These calculated values have been blurred a little, so none is exact.

With approximate HSE06 with spin–orbit coupling, the hole barrier from the first layer into the second for the AlₓGa₁₋ₓN (x = 0.6875)–AlN heterointerface on a (0001) Al₀.₇₅Ga₀.₂₅N substrate (remark: this method failed a lab check: barrier for holes) is 0.1 eV.
Property: hole barrier from the first layer into the second; system: the KNbₓSb₁₋ₓO₃ (x = 0.75)–LaScO₃ heterointerface on a (001) GdScO₃ substrate; approximate dielectric-dependent hybrid with spin–orbit coupling value: about -0.41 eV.
With exchange and correlation described by approximate HSE06 with spin–orbit coupling, the hole barrier from the first layer into the second for the InₓGa₁₋ₓP (x = 0.5625)–AlₓGa₁₋ₓAs (x = 0.5625) heterointerface on a (001) AlP₀.₆₂₅Sb₀.₃₇₅ substrate is about -0.2 eV.
If approximate dielectric-dependent hybrid with spin–orbit coupling is used for the SrₓPb₁₋ₓZrO₃ (x = 0.5)–Sr₀.₅Pb₀.₅Zr₀.₅Ti₀.₅O₃ heterointerface on a (001) BaSnO₃ substrate, the resulting hole barrier from the first layer into the second is about 0.1 eV.
What does approximate dielectric-dependent hybrid with spin–orbit coupling give for the hole barrier from the first layer into the second of the LaGaₓSc₁₋ₓO₃ (x = 0.25)–BaTiO₃ heterointerface on a (001) LaGa₀.₂₅Sc₀.₇₅O₃ substrate? -0.5 eV.
According to approximate dielectric-dependent hybrid with spin–orbit coupling, the hole barrier from the first layer into the second for the PbHfO₃–BaZrO₃ heterointerface on a (001) PbZrO₃ substrate equals 1.2 eV.
We consider the Al₀.₃₇₅Ga₀.₆₂₅P₀.₅Sb₀.₅–Zn₀.₃₇₅Mg₀.₆₂₅S₀.₄₃₇₅Se₀.₅₆₂₅ heterointerface on a (110) GaAs substrate, for which the approximate HSE06 with spin–orbit coupling hole barrier from the first layer into the second is about 2.1 eV.
For the hole barrier from the first layer into the second of the Zn₀.₅₆₂₅Cd₀.₄₃₇₅Se₀.₃₇₅Te₀.₆₂₅–CdSe heterointerface on a (001) GaSb substrate, approximate HSE06 with spin–orbit coupling yields about 0.49 eV.
The entry for GaAs/AlAs0.625Sb0.375 on GaP0.625Sb0.375(001) records the approximate HSE06 with spin–orbit coupling hole barrier from the first layer into the second as 0.01 eV.
Approximate HSE06 with spin–orbit coupling | the InₓGa₁₋ₓAs (x = 0.9375)–AlₓGa₁₋ₓSb (x = 0.9375) heterointerface on a (001) GaSb substrate | hole barrier from the first layer into the second | -0.08 eV
Turning to the β-Al₁.₅In₀.₂₅Ga₀.₂₅O₃–β-(AlₓGa₁₋ₓ)₂O₃ (x = 0.25) heterointerface on a (010) β-Ga₂O₃ substrate (remark: this method failed a lab check: barrier for holes), the approximate dielectric-dependent hybrid with spin–orbit coupling hole barrier from the first layer into the second amounts to -0.25 eV.
